All results below come from a machine-learned surrogate that estimates what the named method would give; none is a calculation or measurement. Some random noise has been added.

Here the dopant segregation energy for an extra Ti atom between lattice sites placed at the PtGe2 (CaCl2 type)-on-Si(110) interface (remark: an idealized interface) is given by ML-predicted DFT-r2SCAN as -2.1 eV.
Method: ML-predicted DFT-r2SCAN; property: dopant segregation energy (best interface site relative to the semiconductor interior, negative if the interface is preferred); structure: one Cr atom in an interstitial position at the interface between CaGe2 and Si(111) (remark: an idealized interface); value: -0.5 eV.
What does ML-predicted DFT-r2SCAN give for the segregation energy (energy change on moving the dopant from inside the semiconductor to its most stable interface site) of the Zn interstitial at the interface of SiO2 on Si(001) (remark: an idealized interface; a learned potential made the glass)? -0.9 eV.
The entry for a substitutional B atom at the La0.8Si0.2O1.6/Si(001) interface (remark: an idealized interface; a learned potential made the glass) records the ML-predicted DFT-r2SCAN segregation energy (dopant energy at the best interface site minus that inside the semiconductor) as -0.80 eV.
Note that the ML-predicted DFT-r2SCAN interfacial segregation energy (energy at the preferred interface site, taking the semiconductor interior as zero) for Be on the Si sublattice at the buried interface of NbCr2-covered Si(001) (remark: an idealized interface) is -1.8 eV.
Entry for one Hf atom in an interstitial position sitting between the PdIn (CsCl type) film and the Ge(001) surface (remark: an idealized interface): ML-predicted DFT-r2SCAN interfacial dopant segregation energy = -2.7 eV.
[ML-predicted DFT-r2SCAN] The dopant segregation energy (positive if the dopant prefers the semiconductor interior to every interface site) for HfRu on Si(001) with Bi on a host lattice site at the interface (remark: an idealized interface) is -0.7 eV.
What does ML-predicted DFT-r2SCAN give for the segregation energy of the V5Si3/SiGe(110) interface with S at an interstitial site (remark: an idealized interface)? -3.0 eV.
For interstitial Pt placed at the Ti5Si3-on-Ge(001) interface (remark: an idealized interface), the ML-predicted DFT-r2SCAN minimum segregation energy (interface minus semiconductor interior, at the most favourable site) is -2.71 eV.
[ML-predicted DFT-r2SCAN] The segregation energy (negative when the best interface site is more stable than a site inside the semiconductor) for S at a site normally held by Si sitting between the Ti2In5 (relaxed from COD 7222709) film and the SiGe(001) surface (remark: an idealized interface) is -3.0 eV.
The ML-predicted DFT-r2SCAN data give the best-site segregation energy for Al occupying one Si site at the boundary between SiGe(001) and a film of Ni3Si (remark: an idealized interface) as -0.9 eV.
The ML-predicted DFT-r2SCAN result for the interface segregation energy (lowest-energy interface site minus semiconductor bulk site) of the As_Si substitutional defect where Rh meets SiGe(001) (remark: an idealized interface) is -0.8 eV.
According to ML-predicted DFT-r2SCAN, the segregation energy (energy change on moving the dopant from inside the semiconductor to its most stable interface site) for C at an interstitial site placed at the Pt3Pb-on-Si(001) interface (remark: an idealized interface) equals about -1.5 eV.
When one Al atom in an interstitial position at the interface of CoSi on SiGe(110) (remark: an idealized interface) is treated with ML-predicted DFT-r2SCAN, the interfacial segregation energy (energy at the preferred interface site, taking the semiconductor interior as zero) is -2.5 eV.
Here the interfacial dopant segregation energy for ZrGe2 on SiGe(110) with interstitial B at the interface (remark: an idealized interface) is given by ML-predicted DFT-r2SCAN as about -3.9 eV.
ML-predicted DFT-r2SCAN dopant segregation energy (best interface site relative to the semiconductor interior, negative if the interface is preferred) for Te on a host lattice site at the buried interface of Sc-covered SiGe(110) (remark: an idealized interface): -3.0 eV.
The interface segregation energy (referenced to the dopant inside the semiconductor, negative if the best interface site attracts it) for O at an interstitial site at the plane of contact between Hf5Ga3 and Si(001) (remark: an idealized interface), according to ML-predicted DFT-r2SCAN, is -0.8 eV.
Note on F at an interstitial site at the buried interface of Cr-covered SiGe(110) (remark: an idealized interface): dopant segregation energy (best interface site relative to the semiconductor interior, negative if the interface is preferred) with ML-predicted DFT-r2SCAN is -0.9 eV.
